Estimated by a model fitted to DFT

ML-predicted HSE06 run on α-quartz SiO2, single Cd atom replacing Si adjacent to As on the Si sublattice (remark: shallow levels aren't counted) finished: +1/0 charge-state transition energy above the VBM = 0.89 eV
surrogate HSE06 run on cubic ZnS, complex of C replacing a Zn atom and a missing S atom (remark: shallow levels aren't counted) finished: -1/-2 charge-state transition energy above the VBM = 2.92 eV
surrogate HSE06 run on diamond cubic Si (Fd-3m), nearest-neighbor pair of a Co_i interstitial and Pd replacing a Si atom (remark: shallow levels aren't counted) finished: transition level above valence band (+1/0) = 0.48 eV
estimated HSE06 run on wurtzite AlN, Y on Al's site next to interstitial C finished: stabilization energy of the pair in Y_Al(0) + C_i(+1) → Y_Al–C_i(+1) = 0.48 eV
ML-r2SCAN run on BeO, interstitial Sb atoms in charge state +3, wurtzite finished: diffusion barrier = 2.47 eV
ML-estimated r2SCAN run on Cu2O, S interstitial [-2], cuprite finished: hopping barrier for long-range diffusion = 0.76 eV
estimated HSE06 run on β-Ga2O3 (C2/m), complex of a N_O substitution and Sr substituting for Ga finished: energy lowering upon pairing, N_O(+2) + Sr_Ga(0) → N_O–Sr_Ga(+2) = 1.63 eV
ML-predicted HSE06 run on hexagonal La2O3 (P-3m1), Sc_La-Sr_La complex finished: complex binding energy for total charge -2 = 0.05 eV